A fitted model's guesses for materials that may not exist (not first-principles results).

hexagonal RhPd3Si2 [P-62m, #189], neutral vacancy on the Pd sublattice (V_{Pd}), Pd-rich conditions
functional: ML-DFT-r2SCAN
defect formation energy: 1.48 eV

tetragonal Ra2HfS4 [I4/mmm, #139], neutral vacancy on the Hf sublattice (V_{Hf}), Hf-rich conditions
functional: ML-r2SCAN+rVV10
defect formation energy: 8.61 eV

Na6O(PO4)I [F-43m], neutral O vacancy, O-rich
functional: ML-DFT-r2SCAN
defect formation energy: 4.79 eV

cubic MgNiIrSn [F-43m, #216], neutral vacancy on the Ni sublattice (V_{Ni}), Ni-rich conditions
functional: ML-DFT-r2SCAN
defect formation energy: -0.26 eV